ML-DFT-r2SCAN predicts that rhombohedral NiNb2Pd in No. 160 has a net magnetic moment of 0.001 μB/atom.
ML-r2SCAN+rVV10 gives cubic Bi2Mo2O7 in No. 227 a net magnetic moment of 0.289 μB/atom.